# Learned estimates of DFT results for possibly hypothetical materials (not calculations)

ML-r²SCAN gives Ni3Mg2B (space group C2/m) a plasma frequency ω_p of 3.87 eV.

ML-r²SCAN+rVV10 predicts that amorphous Si54Al31Mg15 oxide (remark: a learned potential made the glass) has a material density of 2.59 g/cc.

an ML model of a dielectric-dependent hybrid + SOC predicts that a PbGe0.75Zr0.25O3/SrTi0.25Zr0.75O3 heterostructure (substrate: SrTiO3(001)) (remark: this method failed a lab check) has a hole barrier from the first layer into the second layer of 1.06 eV.

ML-r²SCAN+rVV10 gives triclinic Gd2K3Cs12SiCl20 (space group P1) an enthalpy of formation of -2.22 eV/atom.

ML-HSE predicts that a Tb substitutional on Hf in tetragonal SnNi2Hf2Ge (space group P-4m2) (remark: further charges may be stable; 4f levels left out) has a (+1/0) CTL above the VBM of 0.01 eV.

ML-r²SCAN+rVV10 gives rhombohedral WB2S4 (space group R3m) a compression modulus of 61 GPa.

ML-r²SCAN+rVV10 predicts that the anti-K2NiF4-type Ca4Bi2O(001)/cubic MnS(100) interface (remark: this method failed a lab check) has an ideal work of separation of 0.69 J/m2.

ML-r²SCAN gives amorphous silicon strontium yttrium oxide (Sr/(Si+Sr+Y) = 0.29, Y/(Si+Sr+Y) = 0.2) (remark: a learned potential made the glass) an energy of formation (E_form) of -3.26 eV/atom.

ML-r²SCAN+rVV10 gives P-3m1 SrMg2As2(0001) on Pm-3m BaSnO3(110) (remark: this method failed a lab check) an ideal work of separation of 1.22 J/m2.

ML-HSE gives triclinic Sc2GeO5 (space group P-1) an electronic contribution to the dielectric constant of 3.63.

ML-r²SCAN and r²SCAN+rVV10 gives monoclinic InCsS2 (space group C2/c) an electronic contribution to the dielectric constant of 3.94.

ML-HSE06 + SOC gives a Ga0.125Al0.875As/GaP0.1875As0.8125 heterostructure (substrate: GaAs(110)) (remark: this method failed a lab check) a hole barrier from the first layer into the second layer of -0.44 eV.

ML-r²SCAN+rVV10 gives orthorhombic KSb2O8P (space group Pccn) a predicted electronic band gap of 2.90 eV.

an ML model of a dielectric-dependent hybrid + SOC gives a LaY0.5Ga0.5O3/LaSc0.75Al0.25O3 heterostructure (substrate: LaAl0.25Sc0.75O3(001)) (remark: this method failed a lab check) a hole barrier from the first layer into the second layer of -0.08 eV.

ML-r²SCAN predicts that Ir2P on AlGaN2(0001) has an interfacial energy σ of 1.44 J/m2.

an ML model of the study of adsorption in HSE06 (starting from r²SCAN's structures) gives the (100) facet of tetragonal Sn3Nb2Zr2Y3 (space group I4/mmm) a HSE06 ΔE_ads(H) of -1.37 eV.